Q: What does ML-r²SCAN+rVV10 give for non-crystalline P2O5-TiO2-HfO2-Ta2O5 (32 mol% HfO2, 30 mol% P2O5 and 3.3 mol% Ta2O5, balance TiO2) (remark: a learned potential made the glass)?
A: The energy of formation is -3.00 eV per atom.

Q: What does ML-r²SCAN+rVV10 give for non-crystalline NbO1.85N0.43 (remark: a learned potential made the glass)?
A: The energy of formation is -2.54 eV per atom.